Output of a DFT surrogate

ScN (001) (rock salt type)/Na (110) interface
functional: ML-r²SCAN+rVV10
remark: this method failed a lab check
work of interfacial separation per unit area: 0.5 J/m^2

C-terminated MoC (0001) (tungsten carbide type)/La (111) interface
functional: ML-r²SCAN+rVV10
remark: this method failed a lab check
work of interfacial separation per unit area: 5.0 J/m^2

Y2O3 (110) (bixbyite type)/Pt (111) interface
functional: ML-r²SCAN+rVV10
remark: this method failed a lab check
work of interfacial separation per unit area: 1.6 J/m^2

Ir(001) on Ta2C(01−11) (anti-CdI2 structure)
functional: ML-r²SCAN+rVV10
remark: this method failed a lab check
work of interfacial separation per unit area: 5.4 J/m^2

YVO4 (110) (zircon type)/La (111) interface
functional: ML-r²SCAN+rVV10
remark: this method failed a lab check
work of interfacial separation per unit area: 1.7 J/m^2

Si-terminated W5Si3 (110) (W5Si3 type)/Au (001) interface
functional: ML-r²SCAN+rVV10
remark: this method failed a lab check
work of interfacial separation per unit area: 2.5 J/m^2

Sn(100) on HfSi2(101) (C49 structure)
functional: ML-r²SCAN+rVV10
remark: this method failed a lab check
work of interfacial separation per unit area: 1.5 J/m^2

ReB2 (10−10) (rhenium diboride type)/Co (0001) interface
functional: ML-r²SCAN+rVV10
remark: this method failed a lab check
work of interfacial separation per unit area: 4.7 J/m^2